ML-r2SCAN predicts that Sc4FeH5 (#83) has a K_0 of 91 GPa.